These calculated values have been blurred a little, so none is exact.

Next is a vacancy of O next to a vacancy of Si in Si2N2O (Cmc21), where approximate r²SCAN puts the charge-state transition level (2−/−) referenced to the VBM at about 2.25 eV.
Property: E_b (B_{Be}[−] + F_{O}[−] → (B_{Be}–F_{O})[2−], positive if bound); system: B on Be's site next to F on O's site in wurtzite BeO (P63mc) (remark: B_Be–F_O can rearrange into a lower defect); approximate PBE0 value: about 2.30 eV.
Approximate HSE06 segregation energy relative to bulk germanium for Mg replacing Ge or Si at the interface between Ge and the Si(001) substrate (1.69×10¹⁴/cm²): 0.1 eV.
Checked the approximate r²SCAN peak energy of the highest guest-atom jump for diffusion of Au-site Ni via Au vacancies in gold (Au) (remark: 2 of the search's elastic bands or relaxations gave no result, which could hide a lower path) and got 1.09 eV.
For the InP/InGaAs (87.5% In) heterojunction on a (110) InP substrate, approximate HSE06 + SOC gives the conduction-band edge of In0.875Ga0.125As above that of InP as about -0.6 eV.
At the approximate r²SCAN level, the vacancy formation energy (VFE) for diffusion of Ag-site Co via Ag vacancies in silver (Ag) is 0.85 eV.
Using approximate r²SCAN (VASP, on a learned potential's structure, cutoff ev: 450, mesh ang: 32, semicore: True), we find that the segregation energy per defect for a Σ19(116) grain boundary in molybdenum with interstitial carbon at site 3 and with sulfur and oxygen replacing the host atoms at the spacious and compressed sites respectively is -1.4 eV.
Modelling In in place of Al or Ga at the interface of Al0.5Ga0.5As on GaAs(001) (1.56×10¹⁴ per cm²) with approximate HSE06, one finds that the change in the band offsets of Al0.5Ga0.5As relative to GaAs is 0.0 eV.
Going by approximate HSE06, the metastable charge-state transition level (0/+) under the CBM for the C–vacancy complex (CN–VGa) in gallium nitride (GaN) (remark: C_N–v_Ga(0) can rearrange into a lower defect; C_N–v_Ga can rearrange into a lower defect) should be about 1.88 eV.
For the GeF2(100)/Ba2TiO4(10-1) heterojunction, the approximate r²SCAN+rVV10 with HSE06 band edges conduction-band edge of GeF2 above that of Ba2TiO4 is -0.2 eV.
Result for Si on Hf's site next to Sr on Hf's site in HfO2 (Pca21) (remark: the host may rearrange around Si_Hf–Sr_Hf(0)), approximate HSE06 level, metastable charge-state transition level (−/0) referenced to the VBM: 1.9 eV.
Turning to the Al–N complex (AlC–NC) in carbon (C) (Fd-3m), the approximate r²SCAN charge-state transition level (0/+) referenced to the VBM amounts to about -0.44 eV.
The value we adopt for the approximate r²SCAN+rVV10 with HSE06 band edges E_F − E_v at the interface of ZnAl2O4(110) with a NbP(101) overlayer (remark: this method failed a lab check: a barrier's change between two metals on one substrate) is about 4.05 eV.
Turning to diffusion of Cd-site Mg via Cd vacancies in cadmium telluride (CdTe) (q=-2), the approximate HSE06 migration barrier for 3D percolation amounts to 0.75 eV.
